# ML estimates for materials that may not exist

Crystal; Symmetry; Functional; Result
RbNbSe2; P63/mmc; ML-r2SCAN; density of states effective mass for electrons 2.35 m_0
LaZr₉Al₆Cu₅; P6₃mc, #186; ML-r2SCAN; volume-normalised absorption cross-section of a small spherical particle in water over 400–700 nm 15.5 μm²/μm³
BaYCuS₃; P2₁/m, #11; ML-r2SCAN; volume per atom 24.0 A^3/atom
K6MgTe4; P63mc; ML-r2SCAN+rVV10 and r2SCAN; maximum thin-film energy harvesting figure of merit 2.74 GPa